Rough figures, taken from calculations and perturbed at random.

Within the approximate r2SCAN (VASP, on a learned potential's structure, coarse mesh) approximation, the per-defect segregation energy for a Σ19(331) grain boundary in Rh with O in hole 1 takes the value about -1.79 eV.
For Sb in place of As or P at the interface of In0.5Ga0.5P on GaAs(001) (1.56×10¹⁴ per cm²), the ΔE_seg (GaAs bulk → interface) at the approximate HSE level of theory is 0.00 eV.
Property: ΔEv (first layer relative to the second layer); system: the CdTe/MgTe heterojunction grown on CdSe0.375Te0.625(001); approximate HSE06+SOC value: 0.55 eV.
The value we adopt for the approximate HSE ΔE_seg (InP bulk → interface) of the In0.5Al0.5As/InP(001) heterojunction with an interfacial F interstitial (2D concentration of 1.43×10¹⁴ atoms per cm²) is about -0.68 eV.
Checked the approximate HSE band offset shift (GaP − Si) for the oxygen interstitial defect at the interface formed by GaP on the (001) face of silicon (2D concentration of 1.69×10¹⁴ atoms per cm²) and got about 0.0 eV.
What does approximate HSE give for the E_bind for neutral pair from neutral constituents (> 0 is attractive) of a pair made of a nitrogen interstitial and a gallium atom occupying an aluminum lattice site in wurtzite AlN? about -0.6 eV.
System: C on Ga's site next to Mg on Ga's site in wurtzite GaN (P63mc); functional: approximate HSE; E_bind for neutral pair from neutral constituents (> 0 is attractive): 3.9 eV.
At the approximate r²SCAN level, the ΔE_seg (GaN bulk → interface) for Zn substituting for Al or Ga at the Al0.25Ga0.75N/GaN(0001) interface (2D concentration of 2.85×10¹⁴ atoms per cm²) is -0.1 eV.
The approximate r²SCAN metastable (0/−) acceptor level above the valence band for a pair made of a hydrogen interstitial and an oxygen atom occupying a carbon lattice site in 4H-SiC is 2.5 eV.
The approximate r²SCAN data give the impurity energy at the interface relative to the Si interior for the Si-on-Si0.75Ge0.25(001) heterojunction with Al incorporated on an interfacial Ge or Si lattice site (2D concentration of 1.66×10¹⁴ atoms per cm²) (remark: the alloy is an ordered stand-in) as about -0.17 eV.
Next is migration of the molybdenum interstitial in CaF2 (Fm-3m, no. 225, fluorite-type, charge state +2) (remark: r2SCAN's barrier changed by -0.50 eV from the smaller supercell to the larger, so it may not be converged in the cell's size; The program warned of excitonic_instability at the lowest form or on the highest hop, so an electronic state may not be the lowest; At the highest saddle the closed shell isn't the lowest electronic state; If the spin changes on the way, to 2 unpaired electrons, the barrier in r2SCAN in the smaller cell could be as low as 3.77 eV; If the spin changes on the way, to 4 unpaired electrons, the barrier in r2SCAN could be as low as 2.74 eV; If the spin changes on the way, to 4 unpaired electrons, the barrier in HSE06 could be as low as 2.74 eV), where approximate HSE puts the migration barrier for 3D diffusion at about 3.64 eV.
Note that the approximate r²SCAN metastable (0/−) acceptor level above the valence band for a pair made of the germanium vacancy and a fluorine atom occupying an oxygen lattice site in argutite (GeO2) (remark: the host may rearrange around F_O–v_Ge(0); F_O–v_Ge can rearrange into a lower defect) is 0.23 eV.
The approximate PBE0 value of the metastable (0/−) acceptor level above the valence band for an oxygen interstitial in cubic Y2O3 is about 3.0 eV.
